# Predictions of a model fitted to DFT for materials that may not exist

amorphous Sr60Si30Ti10 oxide | an ML model of a learned potential | mass per unit volume 3.92 g/cm3
a-Al<sub>0.6</sub>La<sub>0.18</sub>Si<sub>0.14</sub>Y<sub>0.08</sub>O<sub>1.57</sub> | an ML model of a learned potential | mass per unit volume 3.78 g/cm3
amorphous Sc47Al38Si15 oxide | an ML model of a learned potential | mass per unit volume 3.27 g/cm3
a-SiTaYO<sub>x</sub>N<sub>y</sub> (Si:Ta:Y = 58:27:15, O:N = 64:36) | an ML model of a learned potential | mass per unit volume 4.72 g/cm3
a-Si<sub>0.74</sub>La<sub>0.2</sub>Ti<sub>0.06</sub>O<sub>1.9</sub> | an ML model of a learned potential | mass per unit volume 3.07 g/cm3
amorphous SiO2-Ta2O5 (molar ratio 75:25) | an ML model of a learned potential | mass per unit volume 4.07 g/cm3
a-Si<sub>0.24</sub>As<sub>0.14</sub>S<sub>0.62</sub> | an ML model of a learned potential | mass per unit volume 1.98 g/cm3
a-Ta<sub>0.58</sub>Si<sub>0.4</sub>Sc<sub>0.02</sub>O<sub>2.28</sub> | an ML model of a learned potential | mass per unit volume 4.90 g/cm3
amorphous Sb85Mg15 oxynitride with 40% N | an ML model of a learned potential | mass per unit volume 4.99 g/cm3
amorphous Ga33S67 | an ML model of a learned potential | mass per unit volume 2.98 g/cm3
amorphous Si68Sc32 oxynitride with 7% N | an ML model of a learned potential | mass per unit volume 2.69 g/cm3
a-Ge<sub>0.14</sub>As<sub>0.27</sub>Se<sub>0.16</sub>S<sub>0.43</sub> | an ML model of a learned potential | mass per unit volume 3.22 g/cm3
amorphous As23Si13Ge5Te50Se9 | an ML model of a learned potential | mass per unit volume 4.73 g/cm3
a-Ge<sub>0.37</sub>Sb<sub>0.25</sub>S<sub>0.38</sub> | an ML model of a learned potential | mass per unit volume 4.33 g/cm3
a-SiTiO<sub>x</sub>N<sub>y</sub> (Si:Ti = 82:18, O:N = 90:10) | an ML model of a learned potential | mass per unit volume 2.45 g/cm3
a-SiCaAlO<sub>x</sub>N<sub>y</sub> (Si:Ca:Al = 62:23:15, O:N = 85:15) | an ML model of a learned potential | mass per unit volume 2.74 g/cm3